Task: estimate the ML-r2SCAN meta-GGA result for SiTaON glass (22.6 at.% Si, 11.1 at.% Ta, 53 at.% O and 13.3 at.% N) (remark: a learned potential made the glass).
Answer: formation energy per atom (ΔEf) -2.46 eV/atom

Q: What does ML-r2SCAN meta-GGA give for yttrium silicon aluminum oxide glass (Si/(Y+Si+Al) = 0.33, Al/(Y+Si+Al) = 0.14) (remark: a learned potential made the glass)?
A: The formation energy per atom (ΔEf) is -3.44 eV/atom.